Machine-learning estimates, not calculations

ferroelectric orthorhombic HfO₂, Cuᵢ–Hᵢ pair; surrogate HSE06 hybrid DFT; binding energy (positive if they attract) (Cu_i(-3) + H_i(-1) → Cu_i–H_i(-4)): 0.29 eV